ML estimates for materials that may not exist

SiGePOF9 [P213] by ML-r2SCAN → electronic permittivity by r2SCAN 1.98
a-SiO2–Y2O3–SrO (81.4 mol% SiO2, 13 mol% Y2O3, 5.6 mol% SrO) by an ML model of a learned potential → density 3.00 g/cm³
ThTiI4O14 [P3m1] by ML-HSE06 → estimated band gap 3.95 eV
a-SnO2–ZrO2–MgO (63 mol% SnO2, 29 mol% ZrO2, 8 mol% MgO) by ML-r²SCAN+rVV10 (remark: a learned potential made the glass) → Young's modulus 130 GPa
VNi2Ga on GaN(0001) by ML-r2SCAN → interface energy 1.69 J/m²
a-HfO2–TiO2–Al2O3 (80.8 mol% HfO2, 15.5 mol% TiO2, 3.6 mol% Al2O3) by ML-r²SCAN+rVV10 (remark: a learned potential made the glass) → density 8.42 g/cm³
1L-BiOBr in contact with TaC(100) by ML-r²SCAN+rVV10 → unrelaxed work of separation 0.47 J/m²
HgBeTe2 [R3m], hydrogen at an interstitial site by an ML model of the study of a defect (r²SCAN+rVV10, against HSE06's band edges) (remark: further charges may be stable) → defect's formation energy in mid-gap, under the growth that favours it 1.66 eV